Approximate values: calculated results with some random noise added.

This section concerns In interstitial migration in As1 B1 (F-43m, cubic, zinc-blende, charge state +1) (remark: In r2SCAN another form that isn't compact lies up to 0.4 eV below the one that the barrier counts from), whose energy barrier for migration in at least the [1 0 0] direction in approximate r²SCAN is about 2.50 eV.
Our approximate PBE0 estimate of the (+3/+1) CTL above the VBM for a complex of a substitutional C impurity at the O site and a substitutional F impurity at the O site (C_O–F_O) in Hf1 O4 Zr1 (Pc, monoclinic, ordered alloy) is about 3.54 eV.
Entry for diffusion of the Ta_Ge-v_Ge complex in Ge1 O2 (P4_2/mnm, tetragonal, rutile, charge state -3): approximate HSE migration barrier height along [0 0 1] = about 4.32 eV.
In the case of the In0.5Al0.5As/In0.5Ga0.5As(001) heterojunction with an interfacial Sb_As defect (sheet concentration of 1.44×10¹⁴ atoms/cm²), the shift in band alignment of In0.5Al0.5As with respect to In0.5Ga0.5As from approximate HSE is about -0.02 eV.
For the (+2/+1) CTL below the CBM of La on Zr's site next to Ta on Hf's site in HfZrO4 (Pc, an ordered alloy) (remark: the host may rearrange around La_Zr–Ta_Hf(+2)), approximate HSE yields about 4.9 eV.
At the approximate r2SCAN+rVV10 with HSE06 band edges level, the conduction band offset (Sr4P2O relative to BaWO4) for the tetragonal Sr4P2O(001)/tetragonal BaWO4(001) interface is 0.08 eV.
Modelling F migration by the vacancy mechanism in BeO (P63mc, wurtzite, on O's site, paired with a vacancy of O, charge +1) (remark: At the highest saddle the closed shell isn't the lowest electronic state) with approximate HSE, one finds that the peak energy of the highest guest-atom jump is 4.54 eV.
Applied to Pb replacing Ge or Si at the interface between Si0.75Ge0.25 and the Si(001) substrate (sheet concentration of 1.69×10¹⁴ atoms/cm²) (remark: the alloy is an ordered stand-in), approximate r²SCAN gives the E_rel (Si site, Si0.75Ge0.25 interior, main interface site = 0) as -0.01 eV.
Next is the cubic SrSe(100)/monoclinic B4C(010) interface, where approximate r2SCAN+rVV10 with HSE06 band edges puts the valence band offset (SrSe relative to B4C) at -0.3 eV.
Note on diffusion of the Ti_Cu-v_Cu complex in Cu (Fm-3m, cubic, fcc): energy barrier for three-dimensional migration with approximate r²SCAN is about 0.66 eV.
The value we adopt for the approximate r2SCAN+rVV10 unrelaxed interfacial cleavage energy of monolayer BiOI on Cu(110) is about 0.8 J/m2.
For the energy barrier for three-dimensional migration of Nb migration by the vacancy mechanism in Rh (Fm-3m, fcc, on Rh's site, paired with a vacancy of Rh), approximate r²SCAN yields 2.1 eV.
We report the approximate r2SCAN+rVV10 work of separation W_sep for 1T-PtTe2(0001) deposited on rhombohedral AlF3(01-12) (remark: this method failed a lab check: work of separation) as about 0.1 J/m2.
If you need the φBn for a Hf2Ga contact on β-Ga2O3(-201) (remark: this method failed its lab check), approximate r2SCAN with HSE06 band edges gives about -0.05 eV.
